Estimates, from a fitted model

# ML-estimated forbidden gap [electron-volts]; ML-estimated enthalpy of formation ΔH_f [eV atom⁻¹]; ML-estimated shear modulus [GPa]; ML-estimated highest phonon frequency [cm^-1]
CsB(TeO3)2: 3.97 -1.70 19.7 1100
Na$_{4}$MgGe$_{1.3}$Sn$_{0.7}$Se$_{6}$: 2.22 -0.99 13.8 320
RbSbS: 1.41 -0.81 8.5 320
Ba$_{0.9}$Sr$_{0.1}$Ga$_{2}$Se$_{4}$: 3.03 -1.28 18.5 290
ZrFe$_{3}$Ag$_{4}$Se$_{7}$: 0.70 -0.51 20.4 250
K$_{1.9}$Tl$_{0.1}$AgSnSe$_{4}$: 1.73 -0.77 10.1 240
Na$_{2}$Sn$_{2}$Se$_{5}$: 1.99 -0.71 10.7 250
SnS$_{0.3}$Se$_{1.7}$: 1.30 -0.45 19.6 300
Ga$_{6}$O$_{7}$: 3.81 -2.10 45.0 730
Ba$_{4}$FeBi$_{4}$RhO$_{13}$: 1.64 -2.00 32.2 710
Cs$_{2}$AgBiBr$_{0.35}$I$_{5.65}$: 1.86 -0.98 8.0 150
SrMn$_{2}$Si$_{2}$O$_{7}$: 4.58 -2.91 44.7 1000
Sb$_{6}$CuS$_{9}$: 1.16 -0.29 18.0 330
Cs$_{2}$I$_{6}$KTb: 3.72 -1.74 5.7 160
VZn$_{2}$H$_{3}$O$_{6}$: 3.33 -1.70 26.1 2400
BaIn2Se3.8S0.2: 2.50 -1.20 16.3 280
Br11Gd2GeSm3: 1.99 -2.01 13.3 220
BiSSbO$_{6}$: 3.57 -1.46 25.3 1100
Ce$_{0.6}$Gd$_{0.4}$N: 1.00 -1.78 81 490
Al$_{2}$Ge$_{0.4}$Si$_{0.6}$O$_{5}$ [Pnma, orthorhombic]: 7.88 -3.18 92 1100
Gd$_{2}$VNiO$_{6}$: 1.10 -2.96 70 670
Na$_{0.495}$Cs$_{0.005}$GePb$_{1.75}$S$_{4}$: 2.05 -0.59 16.0 420
CsLi$_{2}$ErS$_{3}$: 3.53 -1.83 22.5 400
O$_{0.1}$Sc$_{0.9}$NiSb: 0.33 -1.00 62 280
Nb$_{0.75}$Ta$_{0.25}$BiO$_{4}$: 3.00 -2.25 49.5 910
Ga$_{0.15}$In$_{0.85}$As [F$\bar{4}$3m, cubic]: 0.50 -0.30 30.5 240
LiIn$_{0.19}$Ga$_{0.81}$Se$_{2}$ [I$\bar{4}$2d, tetragonal]: 2.99 -1.03 17.9 360
Ca$_{0.8}$Sr$_{0.2}$AgP: 0.89 -0.82 42.4 280
Mo0.57W0.43Se1.38S0.62: 1.68 -0.78 37.2 430
NdGa3Co2O9: 2.05 -2.20 83 720
CrNiSb$_{2}$O$_{7}$: 2.29 -1.74 98 820
MnZnCd$_{2}$Se$_{4}$: 2.31 -0.77 17.2 230